ML-r2SCAN shifted to the HSE06 gap gives rhombohedral RaTi(BO₃)₂ (space group R-3m, no. 166) a direct-transition absorption onset at α = 10 × 10⁴ cm⁻¹ of 4.7 eV. ML-r2SCAN shifted to the HSE06 gap predicts that orthorhombic sodium dysprosium gold oxide (NaDy₄AuO₈) (space group Cmmm, no. 65) has a direct-transition absorption onset at α = 10 × 10⁴ cm⁻¹ of 5.0 eV. ML-r2SCAN+rVV10 shifted to the HSE06 gap gives trigonal cesium potassium sodium antimonide (CsKNaSb) (space group P-3m1, no. 164) a direct-transition absorption onset at α = 10 × 10⁴ cm⁻¹ of 2.0 eV. ML-r2SCAN shifted to the HSE06 gap gives cubic Hg₃Se₂F₂ (space group I2₁3, no. 199) a direct-transition absorption onset at α = 10 × 10⁴ cm⁻¹ of 3.5 eV. ML-r2SCAN shifted to the HSE06 gap predicts that triclinic ordered Hf₀.₅Ti₀.₅O₂ (space group P1, no. 1) has a direct-transition absorption onset at α = 10 × 10⁴ cm⁻¹ of 5.0 eV. ML-r2SCAN shifted to the HSE06 gap predicts that rhombohedral potassium strontium zinc hydride (K₂SrZn₂H₈) (space group R-3m, no. 166) has a direct-transition absorption onset at α = 10 × 10⁴ cm⁻¹ of 5.5 eV. ML-r2SCAN+rVV10 shifted to the HSE06 gap predicts that trigonal ScGaTeO₆ (space group P321, no. 150) has a direct-transition absorption onset at α = 10 × 10⁴ cm⁻¹ of 5.6 eV. ML-r2SCAN shifted to the HSE06 gap predicts that trigonal Pt₂Sn(VO₄)₂ (space group P-3, no. 147) has a direct-transition absorption onset at α = 10 × 10⁴ cm⁻¹ of 2.5 eV.